Estimates for ideal, clean interfaces

Within ML-predicted r²SCAN+rVV10, a film of P-3m1 PtSe2(0001) on P-3m1 SrZn2As2(0001) (remark: this method failed a lab check: work of separation) is found to have a work of separation of 0.4 J/m².

a film of P4/nmm InBi(102) on P63/mmc Ti2AlN(10-10) was studied in ML-predicted r²SCAN+rVV10, where its work of separation equals 1.4 J/m².

Within ML-predicted r²SCAN+rVV10, Im-3m V(110) on P3221 SiO2(10-10) (remark: this method failed a lab check: work of separation) is found to have a work of separation of 3.7 J/m².

a film of R-3m KLaTe2(11-20) on Pnma LaAsTe(001) was studied in ML-predicted r²SCAN+rVV10, where its work of separation equals 0.7 J/m².

P4/mmm FePd(101) on R-3m Sr3P2O8(0001) was studied in ML-predicted r²SCAN+rVV10 (remark: this method failed a lab check: work of separation), where its work of separation equals 0.7 J/m².

Within ML-predicted r²SCAN+rVV10, Pbcn Mo2C(010) on P-31m PbSb2O6(10-11) (remark: this method failed a lab check: work of separation) is found to have a work of separation of 3 J/m².

a film of P63/mmc Mo2GaC(0001) on Im-3m Nb(111) was studied in ML-predicted r²SCAN+rVV10, where its work of separation equals 4.8 J/m².

a film of P63mc InN(11-20) on Pm-3m SrZrO3(100) was studied in ML-predicted r²SCAN+rVV10, where its work of separation equals 2.4 J/m².

Within ML-predicted r²SCAN+rVV10, a film of Fm-3m TiN(100) on Pm-3m TiIr3(100) is found to have a work of separation of 2.9 J/m².

Fm-3m Cu(110) on P-4m2 AlInP2(112) [zincblende (110)] was studied in ML-predicted r²SCAN+rVV10 (remark: this method failed a lab check: work of separation), where its work of separation equals 1.9 J/m².

Within ML-predicted r²SCAN+rVV10, C2/m TiO(20-1) on Pm-3m Sc3InN(100) is found to have a work of separation of 1.8 J/m².

a film of R-3 MgPSe3(0001) on R-3m NiBr2(0001) was studied in ML-predicted r²SCAN+rVV10, where its work of separation equals 0.3 J/m².

Within ML-predicted r²SCAN+rVV10, P-3m1 Sm2O2S(01-11) on I4/m CsAgO(110) is found to have a work of separation of 0.6 J/m².

Within ML-predicted r²SCAN+rVV10, P63/mmc Ti2AlC(0001) on F-43m InSb(111)A (remark: this method failed a lab check: work of separation) is found to have a work of separation of 3 J/m².

Within ML-predicted r²SCAN+rVV10, a film of Fm-3m Yb(111) on P4/mmm MnAl(001) is found to have a work of separation of 2.3 J/m².

Within ML-predicted r²SCAN+rVV10, a film of Fm-3m Pd(111) on P-3m1 MgCl2(0001) (remark: this method failed a lab check: work of separation) is found to have a work of separation of 0.4 J/m².

Within ML-predicted r²SCAN+rVV10, a film of P63/mmc Ti(10-11) on Pm-3n W(100) is found to have a work of separation of 5.7 J/m².

Within ML-predicted r²SCAN+rVV10, P4/mmm TiAlN2(001) [rock salt (100)] on F-43m InP(100) (remark: this method failed a lab check: work of separation) is found to have a work of separation of 1.6 J/m².

a film of Fm-3m CdO(100) on Fm-3m RbH(100) was studied in ML-predicted r²SCAN+rVV10, where its work of separation equals 0.5 J/m².

Fm-3m CoSi2(110) on R-3m KLaO2(0001) was studied in ML-predicted r²SCAN+rVV10 (remark: this method failed a lab check: work of separation), where its work of separation equals 0.6 J/m².

Within ML-predicted r²SCAN+rVV10, a film of P63/mcm Y5Si3(10-10) on Fm-3m Yb(110) is found to have a work of separation of 1.7 J/m².

a film of Ccce AuSn4(001) on R-3c InF3(01-12) was studied in ML-predicted r²SCAN+rVV10 (remark: this method failed a lab check: work of separation), where its work of separation equals 0.7 J/m².

Cu3Au(111) on S-ended Ti2SC(0001) (211 MAX structure) was studied in ML-predicted r²SCAN+rVV10 (remark: this method has passed no lab check, and failed one on pairs that react), where its work of separation equals 1.5 J/m².

Within ML-predicted r²SCAN+rVV10, a film of Fm-3m ZrO2(110) on Pnma BaI2(100) is found to have a work of separation of 0.4 J/m².

Within ML-predicted r²SCAN+rVV10, a film of Im-3m Mo(100) on P-3m1 Ag2F(10-10) is found to have a work of separation of 3 J/m².

a film of Fm-3m CdF2(111) on R-3m NaInSe2(01-12) was studied in ML-predicted r²SCAN+rVV10, where its work of separation equals 0.4 J/m².

a film of Fm-3m Ag(100) on Fm-3m GeTe(110) was studied in ML-predicted r²SCAN+rVV10 (remark: this method failed a lab check: work of separation), where its work of separation equals 1.1 J/m².

Within ML-predicted r²SCAN+rVV10, a film of P42/mnm RuO2(110) on Fm-3m Mg2Si(110) (remark: this method failed a lab check: work of separation) is found to have a work of separation of 2.9 J/m².

a film of Pnnm RuSb2(110) on P42/mnm NiF2(100) was studied in ML-predicted r²SCAN+rVV10, where its work of separation equals 0.6 J/m².

Within ML-predicted r²SCAN+rVV10, a film of P63/mmc Zr(0001) on I4/mcm Ta5Si3(211) is found to have a work of separation of 4 J/m².

Within ML-predicted r²SCAN+rVV10, a film of Cmc21 Rb2S3(010) on I41/a CaWO4(001) is found to have a work of separation of 0.5 J/m².

Within ML-predicted r²SCAN+rVV10, a film of Pnma SrHfO3(010) on Fd-3m MgAl2O4(100) is found to have a work of separation of 2.4 J/m².